Sc5Ru4Pt in P4/mmm, tetragonal by ML-r²SCAN -> elastic constant C13 96 GPa
Li4Sc3InO8 in Pmn21, orthorhombic by ML-r2SCAN+U -> elastic constant C13 59 GPa
Lu2NiHfO6 in P21/c, monoclinic by ML-r2SCAN+U -> elastic constant C13 124 GPa
La3IrCu2 in P-3m1 by ML-r²SCAN -> elastic constant C13 52 GPa
SnBi4Te7 in P-3m1 by ML-r2SCAN+rVV10 -> elastic constant C13 19 GPa
TbAuS2 in P21/c, monoclinic by ML-r²SCAN -> elastic constant C13 52 GPa
CaMgCu2H8O8 in P-1, triclinic by ML-r2SCAN+U -> elastic constant C13 40 GPa
NdOsSi3 in I4mm, tetragonal by ML-r²SCAN -> elastic constant C13 88 GPa
Ca2Pd3ZnGa4 in P-4m2 by ML-r²SCAN -> elastic constant C13 84 GPa
Ca5Ir2In4 in Pbam, orthorhombic by ML-r²SCAN -> elastic constant C13 36 GPa
Hf4Ni3 in R3 by ML-r²SCAN -> elastic constant C13 111 GPa
Hf8Al2Ga7PtRh2 in I4/mmm by ML-r²SCAN -> elastic constant C13 96 GPa
Mg2VPt5B2 in P4/mbm, tetragonal by ML-r²SCAN -> elastic constant C13 138 GPa
Ti2H5Ir in Amm2, orthorhombic by ML-r²SCAN -> elastic constant C13 109 GPa
RbPrCo3B9 in Cmmm, orthorhombic by ML-r²SCAN -> elastic constant C13 60 GPa
Y2AuIn8 in P4/mmm, tetragonal by ML-r²SCAN -> elastic constant C13 50 GPa
Zn2MnNbTe6 in Pm, monoclinic by ML-r2SCAN+U -> elastic constant C13 20 GPa
RbHf7N8 in P-6m2, hexagonal by ML-r²SCAN -> elastic constant C13 93 GPa
Rh3PtAl4 in P4/mmm, tetragonal by ML-r²SCAN -> elastic constant C13 175 GPa
ScMg2Zn3 in P-3m1, trigonal by ML-r²SCAN -> elastic constant C13 26 GPa
LaCdAsO in P4/nmm, tetragonal by ML-r²SCAN -> elastic constant C13 45 GPa
NiZr2Se4 in C2/m, monoclinic by ML-r²SCAN -> elastic constant C13 40 GPa
PrThBeNi5B5 in P1, triclinic by ML-r²SCAN -> elastic constant C13 112 GPa
Sc2RhSnSi in C2/m by ML-r²SCAN -> elastic constant C13 65 GPa